{"compound": "Na2MgZr2Se6", "space_group": "R3", "method": "ML-HSE06 hybrid DFT", "electronic contribution to the dielectric constant": 6.81}